Calculated results with some random noise added

formula & space group & system & functional & transition level above valence band (-1/-2) [eV] \\
\hline
boron nitride & F-43m & hydrogen at an interstitial site paired with a boron vacancy & approximate DFT-HSE06 & 2.63 \\